Neural-network predictions:

Crystal  Space group  Method  Maximum thickness-mode electromechanical coupling coefficient k_t² [%]
Hf<sub>2</sub>Au<sub>2</sub>GaBi intermetallic  I-42d  ML-DFT (r2SCAN)  0.2
AlSiP  P3m1  ML-DFT (r2SCAN)  0.0
Ge<sub>4</sub>SO<sub>4</sub>Te  P2<sub>1</sub>3  ML-DFT (r2SCAN)  0.5
Cu<sub>2</sub>SrI<sub>4</sub> (copper strontium iodide)  I-42m  ML-r2SCAN+rVV10 and r2SCAN  0.8
niobium oxyphosphate (NbO(PO<sub>4</sub>))  Cc  ML-DFT (r2SCAN)  19.5
In<sub>4</sub>HgP<sub>4</sub>Te  P1  ML-r2SCAN+rVV10 and r2SCAN  0.4
InCdPS  R3m  ML-r2SCAN+rVV10 and r2SCAN  0.4
Zn<sub>3</sub>Y<sub>2</sub>Se<sub>6</sub> (zinc yttrium selenide)  R3  ML-DFT (r2SCAN)  0.3
Ca2Yb2AlInS8  Cmc21  ML-r2SCAN+rVV10 and r2SCAN  1.8
lanthanum hafnate (La<sub>2</sub>Hf<sub>2</sub>O<sub>7</sub>)  Cmc2<sub>1</sub>  ML-DFT (r2SCAN)  7.9
Sn6H4Se9S5  Cc  ML-DFT (r2SCAN)  1.0
Ni<sub>2</sub>O<sub>5</sub> (nickel oxide)  P2<sub>1</sub>  ML-DFT (r2SCAN)  2.8
Cu2Ga2SiO7  P21  ML-DFT (r2SCAN)  0.6
Sn<sub>2</sub>Zn<sub>2</sub>As<sub>3</sub>P  C2  ML-r2SCAN+rVV10 and r2SCAN  0.0
Cd<sub>3</sub>Te<sub>2</sub>S  P3m1  ML-r2SCAN+rVV10 and r2SCAN  0.7
Sb2SiS5  C2  ML-r2SCAN+rVV10 and r2SCAN  12.4